Rough figures, taken from calculations and perturbed at random

With approximate HSE06, we obtain for a single P vacancy immediately neighbouring a vacant In site in zinc-blende InP (space group F-43m) (remark: v_In can rearrange into a lower defect) an association energy for v_In(-3) + v_P(+1) → v_In–v_P(-2) of 1.93 eV. Calculations on the nearest-neighbour configuration of one As atom in place of a host Si atom and P substituting for C in 4H-SiC with approximate HSE06 (remark: As_Si–P_C(+2) can rearrange into a lower defect; As_Si–P_C(0) can rearrange into a lower defect) yield a thermodynamic +2/0 level above the valence band of 3.36 eV. With approximate HSE06, we obtain for a complex of the F_i defect and a single F interstitial at nearest-neighbour separation in Si-I a pair binding energy (F_i(-1) + F_i(+1) → F_i–F_i(0)) of 1.52 eV. With approximate HSE06, we obtain for a single Ga atom replacing In paired with one O atom in an interstitial position at nearest-neighbour distance in bixbyite In2O3 a +2/+1 charge-state transition energy above the VBM of 0.05 eV. With approximate HSE06, we obtain for the V_As defect adjacent to the V_Ga defect in In0.5Ga0.5As, with In and Ga in alternate (001) planes (the real alloy is mostly random) (remark: at or just beyond a band edge in HSE06) a +1/0 charge-state transition energy above the VBM of 0.15 eV. With approximate HSE06, we obtain for the nearest-neighbour pair of the V_O defect and substitutional Cu on the Zn site in wurtzite ZnO a binding energy of the pair in charge state +2 of 0.7 eV. Calculations on the V_Ga-H_i complex in hexagonal GaN with approximate HSE06 yield an energy gain upon v_Ga(-1) + H_i(+1) → v_Ga–H_i(0) of 3 eV. With approximate HSE06, we obtain for a complex of an Al_Si substitution and a B_Si substitution in orthorhombic Si2N2O a complex binding energy, Al_Si(0) + B_Si(+1) → Al_Si–B_Si(+1) of 0.25 eV. Calculations on F on O's site next to a vacancy of O in α-Al2O3 with approximate HSE06 yield a neutral binding energy of 1.31 eV. Calculations on C replacing an O atom next to a H interstitial in HfZrO4 (space group Pc) (an ordered alloy) with approximate HSE06 yield an energy of the +3/+1 transition above the valence band top of 2.86 eV. With approximate HSE06, we obtain for a nearest-neighbor pair of an extra, interstitial hydrogen atom and a tantalum atom occupying a hafnium site in monoclinic HfO2 a binding energy (positive if they attract) (Fermi level at the conduction band's bottom) of 0.49 eV. With approximate HSE06, we obtain for substitutional Si on the N site paired with substitutional Mg on the Si site at nearest-neighbour distance in beta-Si3N4 a 0/-1 level relative to the VBM of 3.75 eV. With approximate HSE06, we obtain for the C_O-Li_Ga complex in β-Ga2O3 (remark: C_O–Li_Ga(-1) has rearranged away from the named sites) a binding energy (positive if they attract) (C_O(+1) + Li_Ga(-2) → C_O–Li_Ga(-1)) of 1.3 eV. With approximate HSE06, we obtain for a complex of C occupying one O site and Y occupying one Zr site at nearest-neighbour separation in m-ZrO2 an energy released by the reaction C_O(0) + Y_Zr(-1) → C_O–Y_Zr(-1) of 0 eV. With approximate HSE06, we obtain for Si on La's site next to Si on La's site in hexagonal La2O3 (remark: the host may rearrange around Si_La–Si_La(-2)) an energy of the 0/-2 transition above the valence band top of 4.29 eV. Calculations on interstitial Pd diffusion in BeO (space group P63mc) (wurtzite, charge +2) with approximate HSE06 yield a long-range migration barrier (in all three dimensions) of 0.96 eV. With approximate HSE06, we obtain for Zr substituting for Si in the first coordination shell of Mg substituting for Si in α-quartz SiO2 a binding energy (Fermi level at the conduction band's bottom) of -0.73 eV. With approximate HSE06, we obtain for the O_N-V_N pair in wurtzite AlN a binding energy of the complex formed via O_N(-1) + v_N(-1) → O_N–v_N(-2) of 1.59 eV. Calculations on interstitial Br atoms [+1] in diamond with approximate HSE06 yield an energy barrier for diffusion (excluding formation) (in all three dimensions) of 5.62 eV. Calculations on a V_Ge vacancy in argutite (GeO2) with approximate HSE06 (remark: v_Ge can rearrange into a lower defect) yield a position of the -2/-3 level above the VBM of 1.64 eV. Calculations on an extra, interstitial hydrogen atom in rutile (TiO2) with approximate HSE06 (remark: sensitive to the host's soft mode) yield a E_C − ε(+1/0) of 0.19 eV.